Machine-learning estimates, not calculations

Task: estimate the ML-predicted HSE06 result for a nearest-neighbor pair of an extra, interstitial N atom and an Ag atom occupying a Sr site in antiferrodistortive SrTiO3.
Answer: binding energy (attraction positive) for Ag_Sr(-1) + N_i(+2) → Ag_Sr–N_i(+1) 0.84 eV

Task: estimate the ML-HSE06 result for the nearest-neighbour pair of the Ga-on-Si substitution and Se on the O sublattice in alpha-quartz SiO2.
Answer: binding energy (positive if they attract) (between neutral defects) 2.3 eV

Q: What does ML-HSE06 give for the Ga_Zn-Zr_Zn pair in B4 ZnO?
A: The binding energy (positive if they attract) (between neutral defects) is -0.87 eV.

Q: What does ML-predicted HSE06 give for the F_i-Fe_i pair in diamond cubic Si?
A: The equilibrium binding energy at mid-gap is 0.53 eV.

Q: What does ML-HSE06 give for the Mn interstitial immediately neighbouring the S_C substitutional defect in C [Fd-3m]?
A: The binding energy for all-neutral constituents is 3.07 eV.

Q: What does ML-predicted HSE06 give for an interstitial Cr atom in the first coordination shell of Ba occupying one Hf site in monoclinic HfO2?
A: The binding energy when E_F lies at mid-gap is 1.43 eV.

Task: estimate the surrogate HSE06 result for Si at an Al site paired with a Ni interstitial in α-Al2O3.
Answer: binding energy associated with Si_Al(-1) + Ni_i(0) → Si_Al–Ni_i(-1) 1.66 eV

Task: estimate the surrogate HSE06 result for the O_As-F_i pair in cubic GaAs.
Answer: binding energy (positive if they attract) (Fermi level at the conduction band's bottom) 0.58 eV